Calculated results with some random noise added

## cubic BAs, Si substituting for B immediately neighbouring the Si-on-B substitution
approximate HSE06 results
binding energy evaluated at the conduction band's bottom: 0.5 eV

## zinc-blende GaAs, Zn replacing a Ga atom paired with a Ga vacancy
approximate HSE06 results
remark: Zn_Ga–v_Ga can rearrange into a lower defect; v_Ga can rearrange into a lower defect
complex binding energy for total charge -4: -0.62 eV

## θ-Al2O3, N at an O site beside N at an O site
approximate HSE06 results
equilibrium binding energy at mid-gap: 0.63 eV

## germanium, In_Ge-Li_i pair
approximate HSE06 results
neutral-state association energy: 0.75 eV

## B1 MgO, N on the O site beside a F_O substitution
approximate HSE06 results
complex binding energy for total charge +1: 0.44 eV

## 4H-SiC (P63mc), B on C's site next to Sc on Si's site
approximate HSE06 results
remark: B_C–Sc_Si can rearrange into a lower defect
complex binding energy for total charge -1: 0.64 eV

## monoclinic HfO2, substitutional fluorine on the oxygen sublattice next to a vacancy on the hafnium site
approximate HSE06 results
remark: the host may rearrange around F_O–v_Hf(+2); a lower state of F_O–v_Hf(+2) may be missing; v_Hf(+1) can rearrange into a lower defect; the host may rearrange around v_Hf(+1); a lower state of v_Hf(+1) may be missing
binding energy when E_F lies at the host's own trapped hole's level: 0.11 eV

## zinc-blende CdTe, V_Cd defect immediately neighbouring Br occupying one Te site
approximate HSE06 results
binding energy (positive if they attract) (Fermi level at the valence band's top): 0.21 eV

## C (Fd-3m), B-on-C substitution with Si on the C sublattice as its nearest neighbour
approximate HSE06 results
stabilization energy of the pair in B_C(-1) + Si_C(0) → B_C–Si_C(-1): -1.45 eV

## wurtzite GaN, As substituting for N adjacent to the V_Ga defect
approximate HSE06 results
remark: As_N–v_Ga can rearrange into a lower defect
fixed-charge binding energy (q = -1): 3.13 eV

## HfZrO4 (Pc), substitutional scandium on the hafnium sublattice paired with substitutional titanium on the hafnium sublattice, an ordered alloy
approximate HSE06 results
energy released by the reaction Sc_Hf(-1) + Ti_Hf(0) → Sc_Hf–Ti_Hf(-1): 0.21 eV

## alpha-quartz SiO2 (P3221), N on O's site next to Sn on Si's site
approximate HSE06 results
binding energy (positive if they attract) (N_O(+1) + Sn_Si(0) → N_O–Sn_Si(+1)): -0.01 eV

## c-Si, complex of Sb at a Si site and a Cl atom at an interstitial site
approximate HSE06 results
remark: Sb_Si–Cl_i(+2) is lower with its parts further apart
binding energy with the Fermi level at the valence band's top: -0.28 eV

## rutile GeO2 (P42/mnm), Ga-on-Ge substitution immediately neighbouring a single Sb atom replacing Ge
approximate HSE06 results
binding energy for E_F pinned at the valence band's top: 0.65 eV

## cubic Sc2O3, vacancy on the scandium site beside zirconium at a scandium site
approximate HSE06 results
complex binding energy for total charge -2: 1.02 eV

## bixbyite In2O3, Ge on the In site next to N in place of one O atom
approximate HSE06 results
binding energy (positive if they attract) (between neutral defects): 1.15 eV

## wurtzite AlN (P63mc), nearest-neighbour pair of O at a site normally held by N and an extra H atom between lattice sites
approximate HSE06 results
binding energy (positive if they attract) (between neutral defects): 4.53 eV

## rhombohedral LaAlO3 (R-3c), F on O's site next to a vacancy of La
approximate HSE06 results
complex binding energy, F_O(+1) + v_La(-2) → F_O–v_La(-1): 1.01 eV

## monoclinic ZrO2, Ge_Zr-V_O complex
approximate HSE06 results
defect-pair binding energy for Ge_Zr(-2) + v_O(+2) → Ge_Zr–v_O(0): 1.86 eV

## bixbyite Y2O3, hafnium replacing an yttrium atom next to silicon substituting for yttrium
approximate HSE06 results
pair binding energy (Hf_Y(+1) + Si_Y(+1) → Hf_Y–Si_Y(+2)): -0.13 eV

## hafnon (HfSiO4), vacant O site beside a vacant Hf site
approximate HSE06 results
remark: v_Hf(-4) may not be converged
binding energy of the -2 complex: 3.82 eV

## bulk 2H-WS2, Nb on W's site next to interstitial H
approximate HSE06 results
binding energy for Nb_W(-1) + H_i(+1) → Nb_W–H_i(0): 0.93 eV

## 2H-MoS2 (P63/mmc), single O atom replacing S as a nearest neighbour of the Mo monovacancy
approximate HSE06 results
stabilization energy of the pair in O_S(0) + v_Mo(0) → O_S–v_Mo(0): 0.46 eV

## zinc-blende BN, Be substituting for B adjacent to an interstitial H atom
approximate HSE06 results
binding energy (positive if they attract) (between neutral defects): 5.64 eV